# Machine-learning estimates for known or invented materials

* MnFe2Ir5 (041) surface (Pbam): ML-DFT-r2SCAN E_surf 2.32 J/m²